# Neural-network predictions for materials that may not exist (not simulated directly)

Compound  Symmetry  System  Theory  Remark  Result
chalcocyanite (CuSO<sub>4</sub>)  -  -  ML-HSE06  -  predicted E<sub>gap</sub> 3.90 eV
SrSn<sub>x</sub>Ti<sub>1−x</sub>O<sub>3</sub> (x = 0.25)/BiInO<sub>3</sub> heterojunction grown on CaZr<sub>0.5</sub>Ge<sub>0.5</sub>O<sub>3</sub>(001)  -  -  an ML model of a dielectric-dependent hybrid with spin–orbit coupling  this method failed a lab check  conduction band offset (BiInO<sub>3</sub> relative to SrSn<sub>0.25</sub>Ti<sub>0.75</sub>O<sub>3</sub>) 0.78 eV
Pt(111) on TiO2(101) (anatase structure)  -  -  ML-r2SCAN+rVV10  this method failed a lab check  work of separation 0.83 J/m²
MgBeSn<sub>2</sub>As<sub>4</sub>  I-4  Sb-on-Sn substitution (Sb<sub>Sn</sub>), in the growth that favours it most  ML-r2SCAN+rVV10 with HSE06 band edges  further charges may be stable  formation energy with the Fermi level at midgap 0.78 eV
Y<sub>2</sub>Sc<sub>4</sub>N<sub>3</sub>  P6<sub>3</sub>/m  -  ML-r2SCAN  -  enthalpy of formation -1.36 eV/atom
ZrTi<sub>4</sub>Pd<sub>5</sub>  P4/mmm  (103) surface  ML-r2SCAN  -  work function 4.02 eV
film of I4/mmm SnF<sub>4</sub>(001) on Ia-3 Sc<sub>2</sub>O<sub>3</sub>(100)  -  -  ML-r2SCAN+rVV10  this method failed a lab check  work of separation 1.40 J/m²
Sc<sub>4</sub>Si<sub>3</sub>  I-43d  (310) surface  ML-r2SCAN  -  γ<sub>surf</sub> 1.57 J/m²
CsLiBr<sub>2</sub>  P4/nmm  -  ML-r2SCAN+rVV10  -  effective hole mass 2.15 m₀
Ag<sub>2</sub>SiF<sub>6</sub>  P2<sub>1</sub>  -  ML-r2SCAN  -  predicted E<sub>gap</sub> 2.65 eV
B<sub>3</sub>AsSe<sub>3</sub>  I4<sub>1</sub>32  -  ML-r2SCAN  -  enthalpy of formation -0.05 eV/atom
W(100)/1L-MoSe<sub>2</sub> junction  -  -  ML-r2SCAN+rVV10 with HSE06 band edges  this method failed a lab check  n-type Schottky barrier height 0.77 eV